Surrogate-model predictions

When Ti8C5(01-12) on CrO2(100) is calculated with ML-r²SCAN+rVV10, the work of interfacial separation is 4.05 J/m^2.
When ZrRu(111) on Ca(100) is calculated with ML-r²SCAN+rVV10, the work of interfacial separation is 2.68 J/m^2.
We ran ML-r²SCAN+rVV10 on Fd-3m LaPt2(111) on Pnna SnWO4(010) (remark: this method failed a lab check: work of separation) and found that its work of interfacial separation is 3.15 J/m^2.
We ran ML-r²SCAN+rVV10 on NiTe2(0001) on hexagonal GaN(0001)A (remark: this method failed a lab check: work of separation) and found that its work of interfacial separation is 1.05 J/m^2.
When the LaOBr(001) (matlockite type)–Au(111) interface is calculated with ML-r²SCAN+rVV10 (remark: this method failed a lab check: a work of adhesion's change between two substrates), the work of separation (WoS) is 0.38 J/m^2.
We ran ML-r²SCAN+rVV10 on hexagonal NbN(10-10) on Li3NbO4(100) (remark: this method failed a lab check: work of separation) and found that its work of interfacial separation is 1.72 J/m^2.
We ran ML-r²SCAN+rVV10 on TiB(101) on LaCuOS(101) (remark: this method failed a lab check: work of separation) and found that its work of interfacial separation is 2.51 J/m^2.
When Pnnm CuSe2(001) on P63/mmc Ti2GaC(0001) is calculated with ML-r²SCAN+rVV10, the work of interfacial separation is 4.25 J/m^2.
When the Ga-terminated Ti2GaC(0001) (211 MAX type)–Sr(111) interface is calculated with ML-r²SCAN+rVV10 (remark: this method has passed no lab check, and failed one on pairs that react), the work of separation (WoS) is 1.82 J/m^2.
We ran ML-r²SCAN+rVV10 on β-Co(100) on SrSnO3(010) (remark: this method failed a lab check: work of separation) and found that its work of interfacial separation is 2.22 J/m^2.
We ran ML-r²SCAN+rVV10 on ZrC(100) on SrCO3(101) (remark: this method failed a lab check: work of separation) and found that its work of interfacial separation is 0.71 J/m^2.
When Fd-3m YPt2(100) on P63/mmc Nb2AlC(0001) is calculated with ML-r²SCAN+rVV10, the work of interfacial separation is 4.27 J/m^2.
We ran ML-r²SCAN+rVV10 on PdGa(110) on SrCN2(01-12) (remark: this method failed a lab check: work of separation) and found that its work of interfacial separation is 0.76 J/m^2.
When NbSi2(0001) on VTc(111) is calculated with ML-r²SCAN+rVV10, the work of interfacial separation is 4.54 J/m^2.
We ran ML-r²SCAN+rVV10 on Im-3m W(110) on F-43m CuBr(111)A (remark: this method failed a lab check: work of separation) and found that its work of interfacial separation is 1.72 J/m^2.
We ran ML-r²SCAN+rVV10 on Al(110) on CaZrO3(010) (remark: this method failed a lab check: work of separation) and found that its work of interfacial separation is 1.29 J/m^2.
When the Ti5Si3(10−10) (Mn5Si3 type)–Ce(001) interface is calculated with ML-r²SCAN+rVV10 (remark: this method has passed no lab check, and failed one on pairs that react), the work of separation (WoS) is 2.7 J/m^2.
When TiH2(101) on Ta(111) is calculated with ML-r²SCAN+rVV10, the work of interfacial separation is 2.99 J/m^2.
When the NaCl(001) (rock salt type)–Ga(010) interface is calculated with ML-r²SCAN+rVV10 (remark: this method failed a lab check: a work of adhesion's change between two substrates), the work of separation (WoS) is 0.28 J/m^2.
We ran ML-r²SCAN+rVV10 on Pd7Se2(100) on NdCd(111) and found that its work of interfacial separation is 3.69 J/m^2.
When Mo3Si(110) on SnO2(110) is calculated with ML-r²SCAN+rVV10 (remark: this method failed a lab check: work of separation), the work of interfacial separation is 2.71 J/m^2.
When Sn(110) on WN(10-10) is calculated with ML-r²SCAN+rVV10, the work of interfacial separation is 0.87 J/m^2.
We ran ML-r²SCAN+rVV10 on Zr2Si(101) on CdZnTe2(112) [zincblende (110)] (remark: this method failed a lab check: work of separation) and found that its work of interfacial separation is 1.76 J/m^2.
When P63/mmc Mo2GaC(10-10) on I41/amd ZrSiO4(100) is calculated with ML-r²SCAN+rVV10 (remark: this method failed a lab check: work of separation), the work of interfacial separation is 0.57 J/m^2.